Task: estimate the ML-r2SCAN result for PuMn2CoGe5 (Pmm2).
Answer: size of the spin polarisation at Fermi level 0.4 %

Task: estimate the ML-r2SCAN result for LaRhCuTa2 (I-4m2).
Answer: absorption of a small sphere in water (700 to 1350 nm) 4.73 μm²/μm³